Approximate values from a learned model for real and hypothetical materials (not first-principles results)

ML-r²SCAN run on YNd3O6 (P212121), (100) surface (remark: 4f levels left out) finished: E_vac − E_VBM = 4.42 eV
ML-r²SCAN run on triclinic Fe4C13O12S4 (P-1), (010) surface finished: E_vac − E_VBM = 6.30 eV
ML-r2SCAN+rVV10 run on orthorhombic GaTiSbO6 (Fdd2), (100) surface finished: E_vac − E_VBM = 8.00 eV
ML-r2SCAN+rVV10 run on tetragonal WOI4 (I4), (110) surface finished: E_vac − E_VBM = 6.16 eV
ML-r2SCAN+rVV10 run on triclinic ScPSe2S2 (P-1), (001) surface finished: E_vac − E_VBM = 6.45 eV
ML-r2SCAN+rVV10 run on monoclinic KIn3GeO6 (P2/m), (301) surface finished: E_vac − E_VBM = 4.77 eV
ML-r2SCAN+rVV10 run on orthorhombic Sr2YBiSe5 (Cmc2_1), (010) surface finished: E_vac − E_VBM = 5.56 eV
ML-r²SCAN run on orthorhombic sodium bismuth titanate (Pmc2_1), (110) surface finished: E_vac − E_VBM = 6.32 eV
ML-r2SCAN+rVV10 run on In2RuO5 (Pnma), (102) surface finished: E_vac − E_VBM = 5.34 eV
ML-r²SCAN run on trigonal sodium tetratitanate (P-3c1), (10-14) surface finished: E_vac − E_VBM = 6.75 eV
ML-r2SCAN+U+rVV10 run on Mn2ZrF8 (C2/m), (001) surface finished: E_vac − E_VBM = 7.23 eV
ML-r2SCAN+rVV10 run on monoclinic C10H8CuN10 (P2_1/c), (001) surface finished: E_vac − E_VBM = 6.08 eV